ML-RPBE predicts that a (210) slab of FeB-type zirconium monogermanide has an adsorption energy of O by RPBE of -0.9 eV.
ML-HSE06 + SOC predicts that the CdS0.75Te0.25/AlAs0.1875Sb0.8125 heterojunction on a (001) InP substrate (remark: this method failed a lab check) has an electron barrier from the first layer into the second of 1.0 eV.
ML-r²SCAN+rVV10 with HSE06 band edges predicts that Mg(0001) in contact with β-silicon nitride-type Si3N4(10−10) has an electron barrier of 3.1 eV.
ML-r²SCAN, over all directions predicts that ordered Ba2Bi2Te3.75Se1.25 [P-3] has a mean electron mass of 0.25 m_e.
an ML model of a dielectric-dependent hybrid + SOC gives LaAl0.5Sc0.5O3/Ba0.5Pb0.5SnO3 on K0.5Na0.5TaO3(001) (remark: this method failed a lab check) a hole barrier from the first layer into the second of -0.2 eV.
ML-r²SCAN+U predicts that ordered Ba0.5Sr0.5CuO2 [P6322] has a shear modulus of 37 GPa.
ML-HSE06 gives the rubidium vanadium rhodium fluoride Rb2V2RhF9 [P21] a predicted band gap of 2.4 eV.
ML-r2SCAN gives intermetallic Fe3AlSn2 [P6/mmm] a predicted band gap of 0.0 eV.
ML-r²SCAN on a learned potential's paths predicts that carbon diffusing interstitially in Sc6Ga2BC [Fm-3m] (path: the easiest) has a migration barrier of 1.3 eV.
ML-r2SCAN predicts that the lanthanum neptunium tantalum phosphide La2NpTaP6 [P21/c] has a predicted band gap of 0.0 eV.
ML-r²SCAN+rVV10 gives Ce2Tl2Te3Se3 [P63] an energy of formation of -1.1 eV/atom.
ML-HSE06 + SOC gives the Si0.625Ge0.375/Si0.9375Ge0.0625 heterojunction on a (110) Si0.5Ge0.5 substrate (remark: this method failed a lab check) a hole barrier from the first layer into the second of 0.2 eV.